# ML estimates for materials that may not exist

ML-r²SCAN run on CsTa13Nb8Si14N42 [P-6] finished: bulk modulus = 94 GPa
ML-r²SCAN run on Tc-doped Cu at 650 K finished: free energy of segregation to grain boundaries = -0.30 eV